# Output of a DFT surrogate for materials that may not exist (not calculations)

Compound	Space group	Case	Theory	Remark	Result
CaCO3	Pmmn	-	ML-r2SCAN+U	-	ΔE_f -2.45 eV atom⁻¹
Al3S20Y9Zn2	C2	-	ML-r2SCAN meta-GGA	-	predicted band gap E_g 2.34 eV
VIr/Si(110) interface, with interfacial Er	-	-	ML-r2SCAN with HSE06 band edges	this method failed a lab check; 4f levels left out	n-type barrier height 0.49 eV
In0.25Al0.1875Ga0.5625As/In0.625Al0.0625Ga0.3125As on GaSb(001)	-	-	ML-HSE06 with spin–orbit coupling	this method failed a lab check	valence band offset E_v(In0.25Al0.1875Ga0.5625As) − E_v(In0.625Al0.0625Ga0.3125As) 0.07 eV
glassy lanthanum silicon oxynitride (La0.55Si0.45O1.191N0.356)	-	-	ML-r2SCAN with HSE06's shift	a learned potential made the glass; this method failed a lab check	predicted Tauc gap 4.33 eV
In in Ta at 550 K	-	-	ML-r2SCAN meta-GGA	-	grain boundary segregation free energy -0.36 eV
interface of Si1−xGex (x = 0.40625) with Si0.8125Ge0.09375Sn0.09375, coherently strained to (001)-oriented Si	-	-	ML-HSE06 with spin–orbit coupling	this method failed a lab check	conduction band offset E_c(Si0.8125Ge0.09375Sn0.09375) − E_c(Si0.59375Ge0.40625) -0.15 eV
RhPt4Cu4	I4/mmm	neutral Rh vacancy, Rh-rich	ML-r2SCAN meta-GGA	-	energy of formation 0.93 eV
amorphous Sr39Zr30Co31 oxide	-	-	ML-r2SCAN+rVV10	a learned potential made the glass	per-atom formation energy -3.01 eV atom⁻¹
molybdenum (Mo)	-	Al as a dilute alloying solute	ML-r2SCAN meta-GGA	-	solution enthalpy referenced to the pure solute element -0.65 eV
Nd2Te3	Ia-3	Nd migration by the vacancy mechanism, charge: 3, path: the easiest	ML-r2SCAN on a learned potential's paths	-	activation energy for migration 1.25 eV
YSi2(001) [I41/amd] on BaSrTi2O6(110) [I4mm] [perovskite (100)]	-	-	ML-r2SCAN+rVV10 with HSE06 band edges	this method failed a lab check	n-type barrier height 0.24 eV
amorphous SiO2/HfO2 with an oxide layer of 75% Sn and 25% W	-	-	ML-r2SCAN meta-GGA	a learned potential made the glass; this method failed a lab check; the HfO2 is largely crystalline	ΔV_th -0.129 V
Mg5NpO12RbV2	P42/m	-	ML-HSE06 hybrid DFT	-	optical permittivity ε_opt 3.63
interface of AlxGa1−xAs (x = 0.75) with InxGa1−xP (x = 0.375), coherently strained to (001)-oriented GaAs	-	-	ML-HSE06 with spin–orbit coupling	this method failed a lab check	conduction band offset E_c(In0.375Ga0.625P) − E_c(Al0.75Ga0.25As) -0.02 eV
CuIrPt2	Cmmm	-	ML-r2SCAN meta-GGA	-	ω_p 7.15 eV
Sb2O3	P21/m	(10-1) surface	ML-r2SCAN+rVV10	-	surface energy σ 0.18 J/m2
TaRu/O-terminated diamond(111) interface	-	-	ML-r2SCAN with HSE06 band edges	this method failed a lab check	n-type barrier height 3.37 eV
AlAs4Ga3	P-43m	native arsenic interstitial (As_i)	ML-HSE06 hybrid DFT	further charges may be stable	(+/0) donor level above the valence band 0.85 eV
CoO4PdRb2	Amm2	-	ML-r2SCAN meta-GGA	-	modulus of rigidity (G) 14.7 GPa
WB2(0001) [P63/mmc] on GaF3(01-12) [R-3c]	-	-	ML-r2SCAN+rVV10 with HSE06 band edges	this method failed a lab check	n-type barrier height 1.38 eV
glassy AlLaYOx (Al:La:Y = 45:30:25)	-	-	ML-r2SCAN+rVV10	a learned potential made the glass	elastic modulus 102 GPa
stannite-type CdCu2SnTe4(0 0 1) surface	-	-	ML-r2SCAN+rVV10	-	E_vac − E_VBM 4.90 eV
Al4Ca2Pt3Rh	P-4m2	-	ML-r2SCAN meta-GGA	-	ΔE_f -1.07 eV atom⁻¹
glassy Si0.71K0.21P0.08Ox	-	-	ML-r2SCAN+rVV10	a learned potential made the glass	mass density (ρ) 2.25 g/cm^3
Be2N2Zn	P-3m1	-	ML-HSE06 hybrid DFT	-	predicted band gap E_g 3.81 eV
Fm-3m AcH2(111) on Cmc21 Si2N2O(010), fit 2	-	-	ML-r2SCAN+rVV10 with HSE06 band edges	this method failed a lab check	n-type barrier height 3.22 eV
Be12Ga5Mg2Pt3Y2	R3m	-	ML-r2SCAN meta-GGA	-	ΔE_f -0.46 eV atom⁻¹
HfN(100) [Fm-3m] on AlGaN2(010) [Pmc21] [wurtzite (10-10)], coincidence cell 3	-	-	ML-r2SCAN+rVV10 with HSE06 band edges	this method failed a lab check	n-type barrier height 1.77 eV
glassy Al0.78Ta0.14Hf0.08Ox	-	-	ML-r2SCAN+rVV10	a learned potential made the glass	per-atom formation energy -3.23 eV atom⁻¹
strontium sulphate (SrSO4)	P21/c	fluorine-on-oxygen substitution (FO), under the most favorable growth conditions for the defect	ML-r2SCAN with HSE06 band edges	further charges may be stable	ΔH_f (E_F = E_VBM + E_g/2) 1.19 eV
Al3Gd3Ge2Rh	P-62m	-	ML-r2SCAN meta-GGA	-	ω_p 2.42 eV